Values estimated by a neural network for real and hypothetical materials (not first-principles results).

amorphous silicon lead oxynitride (Pb/(Si+Pb) = 0.42, N/(N+O) = 0.93) | ML-r2SCAN+rVV10 (remark: a learned potential made the glass) | mass density: 5.71 g/cm³
tetragonal In1 Sc1 [P-4m2, tetragonal] | ML-r2SCAN, quasi-harmonic to first order | r²SCAN orientation-averaged coefficient of linear thermal expansion at room temperature: 13.2 ppm/K
Ba2In2Bi3 [C2/m] | ML-r2SCAN+rVV10 | formation energy from the elements: -0.67 eV per atom
amorphous Si0.49Sc0.36Ta0.15O1.895 | ML-HSE (remark: a learned potential made the glass) | estimated band gap (tail states included): 5.33 eV
monoclinic B1 In1 O2 [P21/c, monoclinic], (011)-oriented surface | ML-r2SCAN+rVV10 | ionization potential (IP): 4.94 eV
orthorhombic Ga2 Hf1 N4 Zn1 [Pmn21, orthorhombic] | ML-r²SCAN | electronic part of the relative permittivity at the r²SCAN level: 5.82
amorphous Si45In44P11 oxide | ML-r2SCAN+rVV10 (remark: a learned potential made the glass) | Young modulus: 76 GPa
InCrZrS3 [C2] | ML-r²SCAN | plasma energy ħω_p: 1.37 eV
triclinic As2 Ca1 S6 Si1 [P1, triclinic] | ML-r²SCAN | shear modulus of elasticity: 9.6 GPa
Zr2Pd/BAs (110) | ML-r²SCAN | γ_int: -0.14 J m⁻²
trigonal Co9 Ge6 Ni1 Zn2 [P-3m1, trigonal] | ML-r2SCAN, from the Fermi surface | average Drude plasma frequency: 4.01 eV
tetragonal Ga2 Sc1 Sn1 [P4/mmm, tetragonal], (110)-oriented surface | ML-r²SCAN | electron work function: 4.03 eV
rhombohedral Cl21 F3 Mo4 Te16 [R3m, rhombohedral] | ML-HSE | estimated band gap E_g: 1.54 eV
tetragonal Ca2 Cu1 F6 [I4/mmm, tetragonal] | ML-r2SCAN+U and HSE06 | static ε_r: 9.0
YOF (01-12) [R-3m]/Si (100) [Fd-3m] heterointerface, fit 4 | ML-r2SCAN+rVV10 with HSE06 band edges | valence-band edge of the film above that of the substrate: -4.04 eV
monoclinic Ca1 Se6 Ta2 [C2/m, monoclinic], antisite Ta on the Ca sublattice (TaCa) | ML-HSE (remark: further charges may be stable) | (0/−) acceptor level above the valence band: 1.10 eV